Estimated by a model fitted to DFT

Within ML-predicted DFT-HSE06, As on O's site next to La on Zr's site in HfZrO4 (Pc) (an ordered alloy) is found to have a pair binding energy (positive = bound) for (As_{O}–La_{Zr})⁰ formed from As_{O}⁺ + La_{Zr}⁻ of 0.6 eV.